Estimates for ideal, clean interfaces

| crystal | functional | remark | result |
|---|---|---|---|
| fcc Ag(111) covered by rhombohedral B13C2(0001) | estimated r2SCAN+rVV10 | - | work of interfacial separation 2.24 J m-2 |
| BaSO4(100)/Sb(0001) interface | estimated r2SCAN+rVV10 | this method failed a lab check: a work of adhesion's change between two substrates | work of separation (WoS) 0.28 J m-2 |